# Machine-learning estimates for possibly hypothetical materials

| Compound | Symmetry | Functional | Result |
|---|---|---|---|
| LiCaScSi₃Se₉ | P2₁/m | ML-r2SCAN | r2SCAN gap without the coupling 1.99 eV |
| SrTiNi₂Sb₂ | I-42d | ML-r2SCAN | predicted gap slope with log volume 0.06 eV |
| Na₂ScInO₄ | I-4m2 | ML-r2SCAN | density 4.80 g/cm³ |
| Al₃ZnCo₄Ni₈ | Amm2 | ML-r2SCAN | resistivity times mean free path 11.8 ×10⁻¹⁶ Ω m² |